These calculated values have been blurred a little, so none is exact

{"compound": "titanium(III) nitride", "system": "migration of the Al_Ti–V_Ti pair", "method": "approximate r2SCAN", "remark": "The lowest form has the vacancy as far from the guest as the definition allows, so they may repel, and be kept together only by the definition", "three-dimensional migration energy [eV]": 3.47}
{"compound": "aluminium nitride", "system": "C_N-V_N associate", "method": "approximate HSE06", "remark": "at or just beyond a band edge in HSE06", "transition level ε(-2/-3) measured from the VBM [eV]": 5.91}
{"compound": "baddeleyite-type hafnium(IV) oxide", "system": "La_Hf-Lu_Hf associate", "method": "approximate HSE06", "remark": "the host may rearrange around La_Hf–Lu_Hf(+1); the host may rearrange around La_Hf(+1)", "binding energy Eb for (La_Hf–Lu_Hf)⁺¹ formed from La_Hf⁺¹ + Lu_Hf⁰ (energy cost of separating the pair) [eV]": 1.41}
{"compound": "4H-carborundum", "space_group": "P63mc", "system": "O_C-F_i associate", "method": "approximate HSE06", "binding energy Eb for Fermi level in the middle of the gap (energy cost of separating the pair) [eV]": 3.01}
{"compound": "elemental silicon", "system": "Te_Si-C_i associate", "method": "approximate HSE06", "remark": "the host may rearrange around Te_Si–C_i(+1)", "transition level ε(+2/+1) measured from the VBM [eV]": 0.79}
{"compound": "gallium mononitride", "system": "Ca_Ga-H_i associate", "method": "approximate HSE06", "binding energy Eb for Fermi level at the conduction band minimum (energy cost of separating the pair) [eV]": 0.49}
{"compound": "orthorhombic yttrium(III) fluoride", "system": "Al interstitial migration, +1 charge state", "method": "approximate HSE06", "migration energy along [0 1 0] [eV]": 0.82}
{"compound": "carbon", "space_group": "Fd-3m", "system": "S_C-Si_C associate", "method": "approximate HSE06", "transition level ε(+2/+1) measured from the VBM [eV]": 2.55}